# A fitted model's guesses (not first-principles results)

K8SiGe3As8 [Ibam] | ML-r2SCAN+rVV10 | heat of formation: -0.53 eV atom⁻¹
Y2PdGa7 [P-4m2], (103) surface | ML-r²SCAN | E_surf: 0.88 J/m^2
tetragonal SrCa₃Sc₆Pa₂Sb₆O₄ [I4/mmm] | ML-r²SCAN | predicted E_gap: 0.00 eV
orthorhombic BaGe₆N₈ [Imm2] | ML-QSGW | predicted E_gap: 5.25 eV
amorphous Al₂O₃ with a Ca₃Mg overlayer | ML-r²SCAN (remark: a learned potential made the glass) | work per unit area to separate the interface without relaxation: 2.71 J/m^2
film of TaBO₄(110) on CuGaO₂(011̄2) | ML-r2SCAN+rVV10 (remark: this method failed a lab check) | ideal work of separation: 1.02 J/m^2
As₂₉S₁₂Se₁₃W₄₆ glass | ML-r2SCAN with HSE06's shift (remark: a learned potential made the glass; this method failed a lab check) | predicted Tauc-plot optical bandgap: 2.07 eV
hexagonal Sc₆GaSb₂ [P6̄2m] | ML-HSE06 | predicted E_gap: 0.00 eV